Within ML-r2SCAN+rVV10, Ra2CaPb2S7 (Pnma) (at 300 K) is found to have a κL (isotopically pure) of 1.00 W/m-K. Sc3CoO6 (Cmc21) (300 K) was studied in ML-r²SCAN, where its κL (isotopically pure) equals 3.7 W/m-K. BaCrThN4 (P21/m) (temperature: 300) was studied in ML-r²SCAN, where its direction-averaged phonon thermal conductivity of the isotopically pure crystal at 300 K from the Boltzmann transport equation with r2SCAN equals 2.38 W/m-K. Within ML-r2SCAN+rVV10, WMoOSeS2 (P3m1) (300 K) is found to have a κL (isotopically pure) of 89 W/m-K. K2BeO2 (P21/c) (at 300 K) was studied in ML-r²SCAN, where its κL (isotopically pure) equals 1.22 W/m-K. Within ML-r²SCAN, Cs4TaIn5P8 (P3m1) is found to have a direction-averaged phonon thermal conductivity of the isotopically pure crystal at 300 K from the Boltzmann transport equation with r2SCAN of 2.10 W/m-K. YGa5Ge2Te4 (Cmm2) was studied in ML-r2SCAN+rVV10, where its direction-averaged phonon thermal conductivity of the isotopically pure crystal at 300 K from the Boltzmann transport equation with r2SCAN equals 4.5 W/m-K. Within ML-r2SCAN+rVV10, BaSr5As4 (C2/m) is found to have a direction-averaged phonon thermal conductivity of the isotopically pure crystal at 300 K from the Boltzmann transport equation with r2SCAN of 0.90 W/m-K. MgGaON (Pca21) was studied in ML-r²SCAN, where its direction-averaged phonon thermal conductivity of the isotopically pure crystal at 300 K from the Boltzmann transport equation with r2SCAN equals 62 W/m-K. Within ML-r2SCAN+U, MgZnSi2O6 (C2/c) (300 K) is found to have a κL (isotopically pure) of 6.6 W/m-K. Within ML-r2SCAN+U, Zn7In7Ga8NiF47 (C2/m) (300 K) is found to have a κL (isotopically pure) of 0.79 W/m-K. Within ML-r²SCAN, Nb3Al2GaO12 (C2/m) (at 300 K) is found to have a κL (isotopically pure) of 9.2 W/m-K. SiGePd2Se6 (I-4) (300 K) was studied in ML-r2SCAN+rVV10, where its κL (isotopically pure) equals 5.2 W/m-K. Within ML-r2SCAN+rVV10, Ba19Sr2Hf3Te27 (R3m) (at 300 K) is found to have a κL (isotopically pure) of 1.01 W/m-K. Within ML-r²SCAN, LiCo3O6 (C2/m) (300 K) is found to have a κL (isotopically pure) of 27.5 W/m-K. Within ML-r2SCAN+rVV10, Cs2AgSb (Cmcm) (300 K) is found to have a κL (isotopically pure) of 0.63 W/m-K.